Estimated by a model fitted to DFT

[ML-r²SCAN+rVV10] R-3m NaN3(11-20) on Fm-3m CaSe(100): work of separation W_sep = 0.39 J m-2
[ML-r²SCAN+rVV10] Fm-3m Au(110) on Cmc21 BaZnF4(010) (remark: this method failed a lab check: work of separation): work of separation W_sep = 0.48 J m-2
[ML-r²SCAN+rVV10] Ca(111) on CrB-structured TaB(111) (remark: this method has passed no lab check, and failed one on pairs that react): work of separation W_sep = 2.41 J m-2
[ML-r²SCAN+rVV10] MoO2(100) (P42/mnm) on top of C(0001) (P63/mmc): work of separation W_sep = 0.43 J m-2
[ML-r²SCAN+rVV10] NbN(10-10) (P-6m2) on top of GaSb(100) (F-43m) (remark: this method failed a lab check: work of separation): work of separation W_sep = 0.71 J m-2
[ML-r²SCAN+rVV10] Ce(001) on orthorhombic perovskite-structured LaInO3(001) (remark: this method failed a lab check: a work of adhesion's change between two substrates): work of separation W_sep = 2.98 J m-2
[ML-r²SCAN+rVV10] Pm-3m PaIr3(110) on Fmmm Cs2P3(001) (remark: this method failed a lab check: work of separation): work of separation W_sep = 0.62 J m-2
[ML-r²SCAN+rVV10] Pnnm CuSe2(001) on I4/mcm Zr2Ni(101): work of separation W_sep = 4.08 J m-2
[ML-r²SCAN+rVV10] TaB2(10-11) (P6/mmm) on top of Nb2C(011) (Pnma): work of separation W_sep = 2.76 J m-2
[ML-r²SCAN+rVV10] LaMg2(111) (Fd-3m) on top of YGe(001) (Cmcm): work of separation W_sep = 1.71 J m-2
[ML-r²SCAN+rVV10] Fddd TiSi2(010) on Imm2 Cu2SnTe3(010): work of separation W_sep = 1.46 J m-2
[ML-r²SCAN+rVV10] LuPd(110) (Pm-3m) on top of TaN(11-20) (P-62m): work of separation W_sep = 2.89 J m-2
[ML-r²SCAN+rVV10] I41/amd YSi2(001) on Fd-3m Ge(100) (remark: this method failed a lab check: work of separation): work of separation W_sep = 2.35 J m-2
[ML-r²SCAN+rVV10] P63/mmc Er(0001) on C2/m Pt3Si(11-1): work of separation W_sep = 4.47 J m-2
[ML-r²SCAN+rVV10] Nb(100) (Im-3m) on top of NbAs(001) (I41md): work of separation W_sep = 4.67 J m-2
[ML-r²SCAN+rVV10] Ca3WO6(010) (P21/c) on top of Sr2B2O5(001) (P21/c): work of separation W_sep = 1.27 J m-2
[ML-r²SCAN+rVV10] Au(111) on Al-ended V2AlC(0001) (211 MAX structure) (remark: this method has passed no lab check, and failed one on pairs that react): work of separation W_sep = 3.01 J m-2
[ML-r²SCAN+rVV10] Sr2TiO4(001) (I4/mmm) on top of GaSb(100) (F-43m): work of separation W_sep = 0.79 J m-2
[ML-r²SCAN+rVV10] LaZn5(10-10) (P6/mmm) on top of MnPd(110) (P4/mmm): work of separation W_sep = 2.91 J m-2
[ML-r²SCAN+rVV10] NiAl(110) (Pm-3m) on top of Pb3O4(100) (Pbam) (remark: this method failed a lab check: work of separation): work of separation W_sep = 2.45 J m-2
[ML-r²SCAN+rVV10] Pm-3n Nb3Ge(100) on I4/mmm Sr2TiO4(001) (remark: this method failed a lab check: work of separation): work of separation W_sep = 1.45 J m-2
[ML-r²SCAN+rVV10] PtCoO2(01-12) (R-3m) on top of FePt(101) (P4/mmm): work of separation W_sep = 2.59 J m-2
[ML-r²SCAN+rVV10] Fm-3m Pt(111) on Pm-3m LuPd(111): work of separation W_sep = 4.33 J m-2
[ML-r²SCAN+rVV10] Na(111) (Im-3m) on top of NbGa3(112) (I4/mmm): work of separation W_sep = 1.13 J m-2